These calculated values have been blurred a little, so none is exact

crystal  space group  system  theory  remark  result
Y3Al5O12  Ia-3d  Si migration by the interstitial mechanism, garnet, charge +4  approximate DFT (r2SCAN)  -  3D migration barrier 1.92 eV
rutile germanium(IV) oxide  -  In–vacancy pair moving on the Ge sublattice, charge state -5  approximate DFT (r2SCAN)  The guest and the vacancy have formal charges of one sign, so they may repel, and be kept together only by the definition  migration barrier along [1 -1 0] 3.03 eV